amorphous Mo52Ni27Hf21 by ML-r2SCAN (remark: a learned potential made the glass) => mass density ρm 11.09 g/cm3
glassy Sn-Ti-O (cation ratio Sn:Ti = 59:41) by ML-r2SCAN+rVV10 (remark: a learned potential made the glass) => mass density ρm 5.58 g/cm3
amorphous Sn72Al21Zn7 oxide by ML-r2SCAN+rVV10 (remark: a learned potential made the glass) => mass density ρm 6.02 g/cm3
glassy Ta-La-O (cation ratio Ta:La = 83:17) by ML-r2SCAN+rVV10 (remark: a learned potential made the glass) => mass density ρm 7.43 g/cm3
glassy Bi-Si-Sb-As (29 at.% Si, 14 at.% Sb and 7 at.% As, balance Bi) by ML-r2SCAN+rVV10 (remark: a learned potential made the glass) => mass density ρm 6.33 g/cm3
glassy Y-La-O (cation ratio Y:La = 64:36) by ML-r2SCAN+rVV10 (remark: a learned potential made the glass) => mass density ρm 5.50 g/cm3
glassy As-Te-Sn (43 at.% Te and 13 at.% Sn, balance As) by ML-r2SCAN+rVV10 (remark: a learned potential made the glass) => mass density ρm 5.52 g/cm3
glassy zirconium aluminum hafnium yttrium oxide (Zr₀.₅₉Al₀.₃Hf₀.₀₇Y₀.₀₄O₁.₈₃) by ML-r2SCAN+rVV10 (remark: a learned potential made the glass) => mass density ρm 5.26 g/cm3
glassy As-Zr-Se (35 at.% Zr and 26 at.% Se, balance As) by ML-r2SCAN+rVV10 (remark: a learned potential made the glass) => mass density ρm 5.59 g/cm3
glassy tellurium tin tungsten oxide (Te₀.₄₇Sn₀.₃₇W₀.₁₆O₂.₁₆) by ML-r2SCAN+rVV10 (remark: a learned potential made the glass) => mass density ρm 5.96 g/cm3
amorphous In59Zn25Al10Ga6 oxide by ML-r2SCAN+rVV10 (remark: a learned potential made the glass) => mass density ρm 6.20 g/cm3
amorphous Si63Na28Ca9 oxynitride with 50% N by ML-r2SCAN+rVV10 (remark: a learned potential made the glass) => mass density ρm 2.74 g/cm3
amorphous Si73Zr16Al11 oxide by ML-r2SCAN+rVV10 (remark: a learned potential made the glass) => mass density ρm 2.70 g/cm3
glassy Al-Zr-Hf-O (cation ratio Al:Zr:Hf = 85:10:5) by ML-r2SCAN+rVV10 (remark: a learned potential made the glass) => mass density ρm 3.89 g/cm3
non-crystalline Fe-B-Ge (24 at.% B and 12 at.% Ge, balance Fe) by ML-r2SCAN (remark: a learned potential made the glass) => mass density ρm 7.32 g/cm3
glassy indium zinc tungsten oxide (In₀.₅₃Zn₀.₃₂W₀.₁₅O₁.₅₆₅) by ML-r2SCAN+rVV10 (remark: a learned potential made the glass) => mass density ρm 6.70 g/cm3
glassy Te-Sb-Ge (13 at.% Sb and 12 at.% Ge, balance Te) by ML-r2SCAN+rVV10 (remark: a learned potential made the glass) => mass density ρm 5.66 g/cm3
amorphous Al74Zr22Ti4 oxide by ML-r2SCAN+rVV10 (remark: a learned potential made the glass) => mass density ρm 3.82 g/cm3
amorphous Mg80B20 by ML-r2SCAN (remark: a learned potential made the glass) => mass density ρm 2.19 g/cm3
glassy Ga-In-Te (2 at.% In and 2 at.% Te, balance Ga) by ML-r2SCAN+rVV10 (remark: a learned potential made the glass) => mass density ρm 5.84 g/cm3
glassy magnesium aluminum silicon oxide (Mg₀.₅₁Al₀.₃₈Si₀.₁₁O₁.₃) by ML-r2SCAN+rVV10 (remark: a learned potential made the glass) => mass density ρm 2.97 g/cm3
glassy HfAlLaON (35.2 at.% Hf, 2.3 at.% Al, 1.6 at.% La, 30.5 at.% O and 30.5 at.% N) by ML-r2SCAN+rVV10 (remark: a learned potential made the glass) => mass density ρm 9.63 g/cm3
glassy tin indium silicon oxide (Sn₀.₅₃In₀.₄₄Si₀.₀₃O₁.₇₈) by ML-r2SCAN+rVV10 (remark: a learned potential made the glass) => mass density ρm 6.61 g/cm3
glassy titanium niobium tellurium tantalum oxide (Ti₀.₆₆Nb₀.₂Te₀.₁₂Ta₀.₀₂O₂.₁₁) by ML-r2SCAN+rVV10 (remark: a learned potential made the glass) => mass density ρm 4.40 g/cm3